Surrogate-model predictions

* Fm-3m KF(100) on P-3c1 Mg4Nb2O9(0001): estimated r²SCAN+rVV10 work of separation per unit area 0.88 J/m2
* P6_3/mmc Ti2AlC(0001) deposited on I4/mcm Fe2B(001): estimated r²SCAN+rVV10 work of separation per unit area 5.13 J/m2
* I4/mmm NbGa3(112) deposited on Pm-3n Nb3Te(110): estimated r²SCAN+rVV10 work of separation per unit area 4.15 J/m2
* R-3m Bi4Se3(0001) deposited on F-43m InP(111)A: estimated r²SCAN+rVV10 (remark: this method failed a lab check: work of separation) work of separation per unit area 0.47 J/m2